Values estimated by a neural network

Sr5Sb2O10 in Cmc21 was studied in ML-DFT (r2SCAN), where its electron effective mass m* equals 0.47 mₑ.
C14H14N2O6Sn in C2/c was studied in ML-r²SCAN+rVV10, where its electron effective mass m* equals 6.8 mₑ.
Within ML-r²SCAN+rVV10, C16H18ClN3O in P-1 is found to have an electron effective mass m* of 6.9 mₑ.
Within ML-r²SCAN+rVV10, ClGaI4 in I-4 is found to have an electron effective mass m* of 1.94 mₑ.
Sr3Y2BiMg3FeO12 in Amm2 was studied in ML-r²SCAN+U, where its electron effective mass m* equals 11.0 mₑ.
Within ML-r²SCAN+rVV10, Cd5TeS4 in P3m1 is found to have an electron effective mass m* of 0.152 mₑ.
(N2H5)2(C2N8) in P-1 was studied in ML-r²SCAN+rVV10, where its electron effective mass m* equals 7.2 mₑ.
Within ML-r²SCAN+rVV10, C26H30N4S4 in P-1 is found to have an electron effective mass m* of 4.6 mₑ.